formula  space group  case  theory  remark  result
LaGaPoO6  P-31c  -  ML-r²SCAN  -  electron effective mass 0.74 m₀
NaTaO3–BiAl0.25Sc0.75O3 heterointerface, (001) orientation, at the in-plane lattice constant of LaInO3  -  -  an ML model of a dielectric-dependent hybrid with spin–orbit coupling  this method failed a lab check  valence band step from BiAl0.25Sc0.75O3 to NaTaO3 -0.56 eV
HLiN16Ti13  #12  -  ML-r²SCAN  -  predicted E_g 0.00 eV
PbZr0.75Ti0.25O3–La0.5Bi0.5InO3 heterointerface, (001) orientation, at the in-plane lattice constant of SrTiO3  -  -  an ML model of a dielectric-dependent hybrid with spin–orbit coupling  this method failed a lab check  valence band step from La0.5Bi0.5InO3 to PbZr0.75Ti0.25O3 0.18 eV
GaN (gallium mononitride)  #186  Mg-for-Ga substitution  ML-r2SCAN with HSE06 band edges  further charges may be stable  (0/-) level relative to the valence band maximum 0.31 eV
cobalt in ruthenium at 800 K  -  -  ML-r²SCAN  -  GB segregation free energy -0.33 eV
Nb0.9Hf0.1O2.45/InAlAs2  -  -  ML-r2SCAN with hybrid band edges  a learned potential made the glass; this method failed a lab check  ΔE_c (Nb0.9Hf0.1O2.45 relative to InAlAs2) 0.37 eV
cubic LaSn3 (111)/tetragonal Ga2Te5 (100) junction  -  -  ML-r2SCAN+rVV10  this method failed a lab check  ideal work of separation 0.67 J m⁻²
P-6m2 MoC(11-20) on Pm-3m Po(100)  -  -  ML-r2SCAN+rVV10  this method failed a lab check  ideal work of separation 2.03 J m⁻²
Mn2SnF6  R3  -  ML-HSE  -  high-frequency dielectric constant 2.56
Ca3N6Pd2Sn  #2  -  ML-HSE  -  predicted E_g 1.29 eV
amorphous La0.74Al0.14Y0.12Ox  -  -  ML-r2SCAN+rVV10  a learned potential made the glass  per-atom formation energy -3.65 eV/atom
amorphous Ni0.86N0.11P0.03  -  -  ML-r²SCAN  a learned potential made the glass  per-atom formation energy 0.10 eV/atom
AlGaSiTe5  #15  -  ML-r2SCAN+rVV10  -  shear elastic modulus 15.0 GPa
BAs (001) contacted by Er3Si5  -  -  ML-r²SCAN  -  γ_int 0.21 J m⁻²
KGdBr4  P2/c  -  ML-r2SCAN+rVV10  -  effective mass of holes 3.03 m₀
cubic CoSi2 (111)/hexagonal SrIn2P2 (0001) contact  -  -  ML-r2SCAN+rVV10 with HSE06 band edges  this method failed a lab check  Φ_Bn 0.91 eV
bcc Nb (110)/trigonal CaZn2As2 (0001) contact  -  -  ML-r2SCAN+rVV10 with HSE06 band edges  this method failed a lab check  Φ_Bn 0.59 eV
Ni2Pd10RhTl6Zn8  #2  -  ML-r²SCAN  -  predicted E_g 0.00 eV
Al14O24Sr3  #8  -  ML-HSE  -  high-frequency dielectric constant 2.86
Cu3Te4W  #215  -  ML-r2SCAN+rVV10  -  predicted E_g 0.00 eV
HfO(OH)2  P3  -  ML-PBE0  -  predicted E_g 6.85 eV
Hf3O  P6/mmm  (11-21) surface  ML-r²SCAN  -  surface energy per unit area 2.05 J m⁻²
β-AlIn0.5Ga0.5O3/β-Al1.25In0.5Ga0.25O3 on β-Ga2O3(010)  -  -  an ML model of a dielectric-dependent hybrid with spin–orbit coupling  this method failed a lab check  conduction band step from β-AlIn0.5Ga0.5O3 to β-Al1.25In0.5Ga0.25O3 0.38 eV
SiGe (Ge fraction 0.9375)–ZnSe heterointerface, (001) orientation, at the in-plane lattice constant of Si0.25Ge0.75  -  -  ML-HSE06 with spin–orbit coupling  this method failed a lab check  conduction band step from Si0.0625Ge0.9375 to ZnSe 0.01 eV
Bi3Sc on amorphous Al2O3  -  -  ML-r²SCAN  a learned potential made the glass; this method failed a lab check  gate electrode EWF 3.86 eV
ruthenium in nickel at 500 K  -  -  ML-r²SCAN  -  GB segregation free energy -0.23 eV
6H-SiC (0001) contacted by RuSb  -  -  ML-r²SCAN  -  γ_int 1.34 J m⁻²
Co0.68B0.19Fe0.07Ni0.06 glass  -  -  ML-r²SCAN  a learned potential made the glass  per-atom formation energy 0.03 eV/atom
Pb6La2HfSn2Te13  P-1  (1-11) surface  ML-r2SCAN+rVV10  -  surface energy per unit area 0.38 J m⁻²
bilayer of AuCl  -  -  ML-r2SCAN+rVV10  this method failed a lab check  W_sep 0.258 J m⁻²
Be4CuO5  #74  -  ML-r²SCAN  -  mean linear CTE at 300 K 5.4 ppm/°C